ML estimates for real and hypothetical materials (not calculations).

thallium magnesium palladium oxide Tl$_2$Mg$_3$PdO$_8$ (space group No. 166), antisite Pd on the Mg sublattice (PdMg) | ML-r²SCAN with HSE06 band edges (remark: further charges may be stable) | transition level above valence band (+1/0): 1.96 eV